Values estimated by a neural network for known or invented materials:

ML-r2SCAN+rVV10 run on glassy lutetium aluminum oxynitride (Lu0.52Al0.48O0.782N0.479) (remark: a learned potential made the glass) finished: energy of formation = -2.70 eV/atom
ML-r2SCAN+rVV10 run on glassy Te0.52Sb0.25S0.13Ge0.1 (remark: a learned potential made the glass) finished: energy of formation = -0.02 eV/atom
ML-r2SCAN+rVV10 run on glassy aluminum lanthanum yttrium strontium oxynitride (Al0.32La0.3Y0.29Sr0.09O1.058N0.265) (remark: a learned potential made the glass) finished: energy of formation = -3.10 eV/atom
ML-r2SCAN+rVV10 run on amorphous Si89B7Al4 oxynitride with 40% N (remark: a learned potential made the glass) finished: energy of formation = -2.08 eV/atom